Surrogate-model predictions

Calculations on a film of body-centered cubic V(100) on cubic Laves phase NdMg2(111) with estimated r2SCAN+rVV10 yield an interface separation energy of 2.8 J m-2.

Calculations on a film of cubic TiRu(110) on orthorhombic CdP2(100) with estimated r2SCAN+rVV10 (remark: this method failed a lab check: work of separation) yield an interface separation energy of 2.2 J m-2.

Calculations on a film of cubic GaP(100) on tetragonal InGaP2(001) [zincblende (100)] with estimated r2SCAN+rVV10 yield an interface separation energy of 2.2 J m-2.

Calculations on a film of orthorhombic V2B3(111) on cubic NiMnSb(111) with estimated r2SCAN+rVV10 yield an interface separation energy of 3.7 J m-2.